According to ML-DFT-HSE06, CrTiO3 [P1] has an electronic permittivity of 5.9.

At the ML-HSE06 + SOC level, Al0.25Ga0.75As0.75P0.25/Ge on GaAs(110) (remark: this method failed a lab check) shows a hole barrier from the first layer into the second of -0.8 eV.

At the ML-r2SCAN and r2SCAN+rVV10 level, ClF5NRe [#11] shows an electronic permittivity of 2.6.

According to ML-DFT-HSE06, a (11-20)-oriented Ge4S3Se surface [#160] (from the bulk band edges) has an ionization energy of 5.1 eV.